Estimates for ideal, clean interfaces

Crystal; Theory; Remark; Work of separation [J/m²]
WSi2(101) on Cu3VS4(110); ML-predicted r2SCAN+rVV10; this method failed a lab check: work of separation; 1.3
Zr(0001) on a Ta3N5(110) substrate; ML-predicted r2SCAN+rVV10; this method failed its lab check; 3.75
TaN(10-11) (P-6m2) on Ga4GeO8(001); ML-predicted r2SCAN+rVV10; this method failed a lab check: work of separation; 3.42
HoTl(111) on TiC(100); ML-predicted r2SCAN+rVV10; -; 2
TiN(100) on Cu2ZnGeTe4(100); ML-predicted r2SCAN+rVV10; this method failed a lab check: work of separation; 0.63
ZrSi(010) on MoSi2(110); ML-predicted r2SCAN+rVV10; -; 3.31
P63/mmc MoTe2(0001) on F-43m TbNiSb(110); ML-predicted r2SCAN+rVV10; -; 0.8
ZrH2(101) on FeAs2(010); ML-predicted r2SCAN+rVV10; this method failed a lab check: work of separation; 1.82
tetragonal MoO2(001) on Sr2Ge(100); ML-predicted r2SCAN+rVV10; this method failed a lab check: work of separation; 1.65
SrCuAs(11-20) on LaOF(101); ML-predicted r2SCAN+rVV10; -; 0.88
Pm-3m ZrRh3(111) on P63/mmc Er(0001); ML-predicted r2SCAN+rVV10; -; 4.05
Li(110) on an YF3(001) substrate; ML-predicted r2SCAN+rVV10; this method failed a lab check: a work of adhesion's change between two substrates; 1.18
SmRh(110) on V2AlC(0001); ML-predicted r2SCAN+rVV10; -; 3.69
tetragonal MoO2(100) on Ti3O(10-10); ML-predicted r2SCAN+rVV10; -; 3.38
R-3m Ba3Nb2O8(0001) on R-3m Ba3As2O8(0001); ML-predicted r2SCAN+rVV10; -; 1.46
YB12(111) on RuO2(101); ML-predicted r2SCAN+rVV10; -; 4.15
NbRu(101) on Er(0001); ML-predicted r2SCAN+rVV10; -; 3.56
Ni2Ge(100) on Hf3Te2(001); ML-predicted r2SCAN+rVV10; -; 1.05
Au(111) on Pd3Te2(021); ML-predicted r2SCAN+rVV10; -; 1.82
Hf5Te4(100) on NaBr(110); ML-predicted r2SCAN+rVV10; this method failed a lab check: work of separation; 0.31
P42/mmc PtS(100) on I4/mmm Ba2ZnN2(101); ML-predicted r2SCAN+rVV10; -; 1.82
ZrSi(010) on HfSi(110); ML-predicted r2SCAN+rVV10; -; 2.58
Pnnm Pd2B(101) on Cmcm CrB(021); ML-predicted r2SCAN+rVV10; -; 4.6
MnBi(10-10) on Sn(100); ML-predicted r2SCAN+rVV10; -; 0.96
I41md TaAs(103) on Pnma NiGe(001); ML-predicted r2SCAN+rVV10; -; 2.22
P4/mmm CuAu(110) on F-43m ZnSe(110); ML-predicted r2SCAN+rVV10; this method failed a lab check: work of separation; 0.99
ZrC(100) on Cu3TaTe4(100); ML-predicted r2SCAN+rVV10; this method failed a lab check: work of separation; 0.93
hexagonal GaN(11-20) on BiFeO3(11-20); ML-predicted r2SCAN+rVV10; -; 1.82
MoSi2(001) on Ar(111); ML-predicted r2SCAN+rVV10; this method failed a lab check: work of separation; 0.19
Im-3m Cs(111) on Cmce Ga(100); ML-predicted r2SCAN+rVV10; -; 0.96
PtIn2(110) on CuAlSe2(110); ML-predicted r2SCAN+rVV10; this method failed a lab check: work of separation; 0.85
Fe(110) on OsB2(210) (ruthenium diboride structure); ML-predicted r2SCAN+rVV10; this method has passed no lab check, and failed one on pairs that react; 3.76